* C₁₄H₁₈N₃OP (Cmc2₁): ML-r2SCAN+rVV10 effective mass of electrons 5 mₑ
* Ga2SnTeS8 (P-3): ML-DFT-r2SCAN effective mass of electrons 0.5 mₑ
* La₆In₂O (P3̄m1): ML-DFT-r2SCAN formation energy per atom -1.0 eV atom⁻¹
* Sr₂MgP₂ (Ibam), temperature: 300 K: ML-r2SCAN+rVV10 κ_lat without phonon-isotope scattering 2.8 W/(m K)
* LiBaAlV₂Pd₃O₁₂ (P2₁): ML-r2SCAN+U shear modulus G 39 GPa
* a-S₂₁Sb₄₀Te₃₉: ML-r2SCAN+rVV10 (remark: a learned potential made the glass) formation energy -0.1 eV atom⁻¹
* FrAgS3 (C2/c): ML-DFT-HSE06 predicted band-gap energy 2.3 eV
* Nb₂Se(001) (C2/m)/YOF(0001) (R3̄m) Schottky contact: ML-r2SCAN+rVV10 with HSE06 band edges (remark: this method failed a lab check) n-SBH 2.3 eV
* film of Cu(110) (Fm3̄m) on Bi₄Se₃(0001) (R3̄m): ML-r2SCAN+rVV10 (remark: this method failed a lab check) ideal work of separation 1.4 J/m2
* In₂O₃ (indium(III) oxide) (Ia3̄), carbon dopant on an oxygen site (C_O): ML-DFT-r2SCAN (remark: further charges may be stable) transition level ε(−1/0) measured from the VBM 2.5 eV
* Pt(NO₃)₂ (platinum dinitrate) (P2₁/c), platinum vacancy diffusion, ion charge: 2, path: the easiest: ML-r2SCAN+rVV10 on a learned potential's paths barrier height for migration 1.8 eV
* a-Ge₅₁Sb₃₂Se₁₇: ML-r2SCAN with HSE06's shift (remark: a learned potential made the glass; this method failed a lab check) predicted Tauc gap 0.3 eV
* a-Y₀.₄₇Si₀.₃₆Ta₀.₁₇O₁.₈₅: ML-DFT-r2SCAN (remark: a learned potential made the glass) predicted gap with tail states 4.2 eV
* a-W₀.₅₄Ta₀.₄₆O₂.₇₇: ML-r2SCAN+rVV10 (remark: a learned potential made the glass) Young's modulus E 53 GPa
* P-3m1 Nd2O2S(0001) on I-42d CuGaS2(101): ML-r2SCAN+rVV10 with HSE06 band edges (remark: 4f levels left out) hole barrier from Nd₂O₂S into CuGaS₂ -0.9 eV
* amorphous SiO₂/HfO₂ with a mixed-oxide dipole layer (50% Ga, 50% Tc): ML-DFT-r2SCAN (remark: a learned potential made the glass; this method failed a lab check; the HfO2 is largely crystalline) threshold voltage shift -0.06 V